Properties predicted by machine learning for materials that may not exist (not calculations):

ML-r²SCAN+rVV10 with HSE06 band edges run on monolayer PtS2 on Ti2CCl2 (remark: this method failed a lab check) finished: n-type Schottky barrier = 0.49 eV
ML-r²SCAN+rVV10 run on KAsSe3 in P21, #4 finished: hole mass = 1.18 m_e